Learned estimates of DFT results for possibly hypothetical materials (not calculations):

monoclinic BeGaGeP3 [Cc, monoclinic]
functional: ML-r2SCAN+rVV10
predicted band gap: 1.19 eV